Within ML-DFT (r2SCAN), the (110) surface of Y-W-Mo compound Y₇W₂Mo₂ (space group C2/m) is found to have a work function of 2.99 eV.